Estimates, from a fitted model

Columns: ML-estimated band gap [eV]; ML-estimated Debye temperature θ_D [K]; ML-estimated highest phonon frequency ω_max [cm-1]; ML-estimated thermal conductivity [W/mK]
PbBi0.7Sb1.3Te4 0.21 160 150 0.90
GaNbSe4 1.28 220 330 1.75
Sn4Ge8S15 1.84 220 380 1.04
HoNiSb0.97Si0.03 0.18 320 210 3.23
DyAs2BiO8 3.72 370 880 2.13
S1.23Sb2Se1.77 1.31 190 290 1.02
K2Al0.1V0.9AgO4 2.77 260 900 0.94
Cu2Sb3Se3Br7 1.42 150 240 0.60